At the ML-r2SCAN+rVV10 level, Im-3m Na(110) on I-4 InPS4(100) shows a minimum interfacial distance of 2.65 Å.

At the ML-DFT-r2SCAN level, Ti3Co5P4 [P6/mmm] shows a Fermi-level spin polarization magnitude of 9.2 %.

According to ML-r2SCAN+rVV10, Ba4Ge2Bi13Sb [P2/m] has a predicted E_gap with SO coupling of 0.00 eV.

At the ML-r2SCAN+rVV10 level, SrSn3Te4 [P4/mmm] (at 300 K) shows a thermal diffusivity of the lattice of 1.09 mm²/s.